compound  symmetry  functional  electronic dielectric constant
Li₂Cu₂TeO₆  C2/m, No. 12  ML-r²SCAN  3.97